Calculated results with some random noise added

m-zirconium(IV) oxide, Hᵢ-Sr_Zr pair by approximate HSE (remark: the host may rearrange around Sr_Zr(0)) -> E_b for neutral pair from neutral constituents (energy released on pairing) 3.6 eV